Properties predicted by machine learning for known or invented materials.

GaSb0.25As0.75–AlP heterointerface grown on In0.4375Al0.5625P(001) by ML-HSE06+SOC -> predicted bandgap of GaAs0.75Sb0.25 0.96 eV